Estimates, from a fitted model

# ML-estimated volume per atom [Å³]; ML-estimated thermal conductivity [W/(m K)]
P-1 CdCl2Fe4H8Pb2Se4 = 16.22 1.15
Zr2H9Br2N5 = 12.37 2.40
Ba3NbSb5 = 33.2 2.33
Gd13Pb9 = 29.9 1.39
Er3Fe2B3S3O9 = 13.37 3.30
SrAl2ZnO5 = 11.94 2.81
Cu2GaTi2 = 14.42 14.9
RbSm2Ag3S5 = 23.7 0.69
GeO7Sm2Zn2 = 12.97 2.59
La0.68Sr0.32B6 = 10.27 53
MgPrLaO4 = 13.63 2.56
AgZrTe2 = 26.0 2.02
Ho2Cu3N4O16 = 12.76 2.03
Cs2P2Au2S6 = 28.0 0.69
P21 Mn2H2C6BrF = 14.03 3.43
CsSbTeF2O4 = 17.71 1.03